## Ca2Cl5Li (Cmcm, orthorhombic)
ML-r2SCAN+rVV10 shifted to the HSE06 gap results
efficiency of an ideal solar cell 0.5 μm thick by direct absorption: 0.0 %

## BrCl2PbTl (P4/mbm, tetragonal)
ML-r2SCAN shifted to the HSE06 gap + SOC results
efficiency of an ideal solar cell 0.5 μm thick by direct absorption: 13.3 %

## ClLaO7Pb6 (C2/m, monoclinic)
ML-r2SCAN+rVV10 shifted to the HSE06 gap results
efficiency of an ideal solar cell 0.5 μm thick by direct absorption: 3.0 %

## CsGaRhRuO6 (C2221)
ML-r2SCAN+rVV10 shifted to the HSE06 gap results
efficiency of an ideal solar cell 0.5 μm thick by direct absorption: 27.5 %

## Ag3Br2F (Cmc2_1, orthorhombic)
ML-r2SCAN shifted to the HSE06 gap results
efficiency of an ideal solar cell 0.5 μm thick by direct absorption: 12.3 %

## Ca2Se4Te4Th3 (C2/m, monoclinic)
ML-r2SCAN shifted to the HSE06 gap results
efficiency of an ideal solar cell 0.5 μm thick by direct absorption: 8.8 %

## AgAl2Br8Rb (R-3, rhombohedral)
ML-r2SCAN+rVV10 shifted to the HSE06 gap results
efficiency of an ideal solar cell 0.5 μm thick by direct absorption: 0.0 %

## Na3OPSe3 (Cmc2_1, orthorhombic)
ML-r2SCAN shifted to the HSE06 gap results
efficiency of an ideal solar cell 0.5 μm thick by direct absorption: 1.7 %

## GaLa5Se8 (I-4, tetragonal)
ML-r2SCAN+rVV10 shifted to the HSE06 gap results
efficiency of an ideal solar cell 0.5 μm thick by direct absorption: 13.1 %

## Cd2Cl3H3S3Sn (P-1, triclinic)
ML-r2SCAN+rVV10 shifted to the HSE06 gap results
efficiency of an ideal solar cell 0.5 μm thick by direct absorption: 1.8 %

## CaCsFrH4 (I4mm, tetragonal)
ML-r2SCAN shifted to the HSE06 gap results
efficiency of an ideal solar cell 0.5 μm thick by direct absorption: 0.0 %

## Ba2F11Ge2Rb (I4/mmm, tetragonal)
ML-r2SCAN+U shifted to the HSE06 gap results
efficiency of an ideal solar cell 0.5 μm thick by direct absorption: 0.1 %

## Pr6NiO8(SO4)2 (C2)
ML-r2SCAN shifted to the HSE06 gap + SOC results
efficiency of an ideal solar cell 0.5 μm thick by direct absorption: 0.0 %

## Br7Nb3S (C2, monoclinic)
ML-r2SCAN shifted to the HSE06 gap + SOC results
efficiency of an ideal solar cell 0.5 μm thick by direct absorption: 28.2 %

## CaB2O(OH)6 (P42/n)
ML-r2SCAN shifted to the HSE06 gap results
efficiency of an ideal solar cell 0.5 μm thick by direct absorption: 0.0 %

## CAS2 (P-1, triclinic)
ML-r2SCAN+rVV10 shifted to the HSE06 gap results
efficiency of an ideal solar cell 0.5 μm thick by direct absorption: 0.0 %

## Cl6Li2Te (P2_1/c, monoclinic)
ML-r2SCAN shifted to the HSE06 gap + SOC results
efficiency of an ideal solar cell 0.5 μm thick by direct absorption: 2.1 %

## Cs2GeS4Zn (I-42m, tetragonal)
ML-r2SCAN+rVV10 shifted to the HSE06 gap results
efficiency of an ideal solar cell 0.5 μm thick by direct absorption: 0.1 %

## Ba2Mg6O11 (P-4m2, tetragonal)
ML-r2SCAN shifted to the HSE06 gap results
efficiency of an ideal solar cell 0.5 μm thick by direct absorption: 0.1 %

## F4La2LiO8Ta2Y (P-1, triclinic)
ML-r2SCAN shifted to the HSE06 gap + SOC results
efficiency of an ideal solar cell 0.5 μm thick by direct absorption: 0.1 %

## HgNa2O3Zn (C2, monoclinic)
ML-r2SCAN shifted to the HSE06 gap results
efficiency of an ideal solar cell 0.5 μm thick by direct absorption: 3.6 %

## C12H16F6Mo2O4Co2 (P-1, triclinic)
ML-r2SCAN+rVV10 shifted to the HSE06 gap results
efficiency of an ideal solar cell 0.5 μm thick by direct absorption: 0.5 %

## BrCdHS (Pmn2_1, orthorhombic)
ML-r2SCAN+rVV10 shifted to the HSE06 gap results
efficiency of an ideal solar cell 0.5 μm thick by direct absorption: 1.8 %

## BaCa2Mg2O12Te2Zn (P1, triclinic)
ML-r2SCAN shifted to the HSE06 gap results
efficiency of an ideal solar cell 0.5 μm thick by direct absorption: 0.0 %

## Li2GaBS4 (I-4)
ML-r2SCAN shifted to the HSE06 gap results
efficiency of an ideal solar cell 0.5 μm thick by direct absorption: 0.0 %

## Pb3W2O9 (R-3c)
ML-r2SCAN shifted to the HSE06 gap results
efficiency of an ideal solar cell 0.5 μm thick by direct absorption: 0.2 %

## C10H10O8Mg (P-1, triclinic)
ML-r2SCAN+rVV10 shifted to the HSE06 gap results
efficiency of an ideal solar cell 0.5 μm thick by direct absorption: 0.1 %

## Sr5Nb3Ga5Sb2O25 (Cc)
ML-r2SCAN shifted to the HSE06 gap results
efficiency of an ideal solar cell 0.5 μm thick by direct absorption: 0.1 %

## As3Ca3NbO (Pnma, orthorhombic)
ML-r2SCAN shifted to the HSE06 gap results
efficiency of an ideal solar cell 0.5 μm thick by direct absorption: 23.0 %

## O15Sn3Ti3Tm2 (I4_122, tetragonal)
ML-r2SCAN shifted to the HSE06 gap results
efficiency of an ideal solar cell 0.5 μm thick by direct absorption: 0.0 %

## KYTeSe (R3m)
ML-r2SCAN+rVV10 shifted to the HSE06 gap results
efficiency of an ideal solar cell 0.5 μm thick by direct absorption: 2.7 %

## Br11Cd2Na3Rb4 (Cmc2_1, orthorhombic)
ML-r2SCAN+rVV10 shifted to the HSE06 gap results
efficiency of an ideal solar cell 0.5 μm thick by direct absorption: 0.0 %